| Formula | Space group | Case | Functional | Remark | Result |
|---|---|---|---|---|---|
| tetragonal dibarium silicate | I4/mmm | - | ML-DFT-r2SCAN | - | electronic permittivity by r2SCAN 3.89 |
| rhombohedral La₂HfN₃ | R-3m | - | ML-DFT-r2SCAN | - | phonon-limited resistivity at 300 K 32.3 μΩ cm |
| YN (100)/monoclinic Ga₂O₃ (100) heterointerface | - | - | ML-r2SCAN+rVV10 with HSE06 band edges | - | valence offset (film less substrate) 3.13 eV |
| LaHf2Co9 | R-3m | Co migration by the vacancy mechanism, path: the easiest | ML-r2SCAN on a learned potential's paths | - | migration barrier 1.11 eV |
| monoclinic La₃MoO₆ | P2₁/m | - | ML-DFT-r2SCAN | without LO-TO splitting | top optical phonon 597 cm-1 |
| tetragonal Ba₈O₇(O₂) | P4/mmm | - | ML-DFT-r2SCAN | - | shear modulus 35.5 GPa |
| monoclinic C₅H₆AgNO₃ | P2₁/c | - | ML-DFT-r2SCAN | - | electronic permittivity by r2SCAN 3.00 |
| tetragonal Fe₁₂B₄Al₃ | P4₂/mmc | - | ML-DFT-r2SCAN | - | estimated band gap 0.00 eV |
| monoclinic HfNi₁₁P(001) | C2/m | - | ML-r2SCAN+rVV10 | - | surface energy 2.44 J/m2 |
| non-crystalline (Ga₂O₃)₀.₁₉₈(SnO₂)₀.₃₈₃(SiO₂)₀.₃₂₃(WO₃)₀.₀₉₆ | - | - | ML-DFT-r2SCAN | a learned potential made the glass | static dielectric constant 9.6 |
| orthorhombic Hf₅ZnSn₃ | Pnma | - | ML-DFT-r2SCAN | - | bulk modulus 120 GPa |
| trigonal CaIr₂O₆ | P-31m | - | ML-DFT-HSE06 | - | electronic permittivity 10.5 |
| monoclinic uranyl(VI) iodate | P2₁/c | - | ML-DFT-r2SCAN | - | static permittivity 12.2 |
| trigonal Na₃ScBr₆ | P-31c | - | ML-r2SCAN+rVV10 | - | hole mass 3.6 m_e |
| amorphous Al39B35Si26 oxynitride with 32% N | - | - | ML-r2SCAN+rVV10 | a learned potential made the glass | Young's modulus 122 GPa |
| Np8GaBAs2 | P-3m1 | - | ML-DFT-r2SCAN | - | estimated band gap 0.00 eV |
| tetragonal HfTaTe(201) | P4/nmm | - | ML-RPBE | - | adsorption energy of H by RPBE -0.54 eV |
| Fm-3m Au(100) on Pnma CaTiO3(010) | - | - | ML-r2SCAN+rVV10 with HSE06 band edges | this method failed a lab check | electron barrier 0.78 eV |
| Bi2Se2Br7 | P4/n | - | ML-r2SCAN+rVV10 | - | mean electron mass 7.4 m_e |
| film of Zn₃P₂ (100) on In₂O₃ (110) | - | - | ML-r2SCAN+rVV10 | this method failed a lab check | work of separation 1.48 J/m² |
| PbSi17O36 | I-4 | - | ML-r2SCAN, quasi-harmonic to first order | - | mean linear thermal expansion at 300 K by r2SCAN 5.9 10⁻⁶/K |
| trigonal Cs₂Sc₆S₉ | P-31m | - | ML-r2SCAN+rVV10 | - | bulk modulus 48.9 GPa |
| tetragonal RhAsO₄(100) | I4₁md | from the bulk band edges | ML-DFT-r2SCAN | - | ionization energy 6.54 eV |
| orthorhombic Cd₄SeS₃ | Pmn2₁ | Li_Cd defect, in the growth regime where the defect forms most readily | ML-r2SCAN+rVV10 with HSE06 band edges | further charges may be stable | formation energy with Fermi level in mid gap 0.45 eV |